Approximate values: calculated results with some random noise added.

Checked the approximate r²SCAN+rVV10 unrelaxed work of separation for 1L-BiOCl in contact with platinum (110) and got about 0.73 J/m².
The table lists the approximate HSE06 hybrid DFT metastable transition level below conduction band (0/-1) for a P–vacancy defect pair (P(Te)–Va(Cd)) in CdTe (cadmium telluride) (remark: the host may rearrange around P_Te–v_Cd(0); the host may rearrange around P_Te–v_Cd(-1); P_Te–v_Cd can rearrange into a lower defect) as 0.85 eV.
In approximate HSE06 hybrid DFT, the binding energy (positive if they attract) (between neutral defects) associated with an Al–Si defect pair (Al(Ga)–Si(Ga)) in beta-Ga2O3 is about -0.18 eV.
When Cu migration by the interstitial mechanism in GeO2 (P42/mnm, rutile, charge +1) is treated with approximate HSE06 hybrid DFT, the migration barrier (along [0 0 1]) is 0.27 eV.
For the upper bound on the migration barrier (in all three dimensions) of diffusion of O-site C via O vacancies in monoclinic Ga2O3 (gallium oxide) (C2/m, No. 12, β-phase, net charge 0), approximate r2SCAN meta-GGA yields about 3.1 eV.
Note on Ag(i) diffusion in AlN (aluminum nitride) (singly positive): migration barrier (within the (0 0 1) plane) with approximate r2SCAN meta-GGA is 1.05 eV.
In the case of the Fe3Ga–α-Ga2O3 (11-20) interface (remark: this method failed its lab check), the electron barrier from approximate r²SCAN with HSE06 band edges is 1.63 eV.
Approximate r²SCAN with hybrid band edges predicts the electron barrier for the interface between amorphous Ge2In2O7 and gallium nitride (remark: a learned potential made the glass; this method failed a lab check: barrier for electrons) to be -0.6 eV.
Turning to P4/nmm BaHfN2(001) on Fm-3m SrCl2(111), the approximate r²SCAN+rVV10 with HSE06 band edges valence offset (film less substrate) amounts to 4.76 eV.
For I in Co at 750 K, approximate r2SCAN meta-GGA gives the segregation energy at the deepest site as -1.62 eV.
The approximate r2SCAN meta-GGA functional places the vacancy formation energy for diffusion of Pt-site Mo via Pt vacancies in Pt at 0.9 eV.
